Output of a DFT surrogate for known or invented materials (not calculations):

Q: What does ML-r2SCAN give for PbS$_2$Sc (space group R$\bar{3}$m)?
A: The states at Fermi level is 0.21 per eV per atom.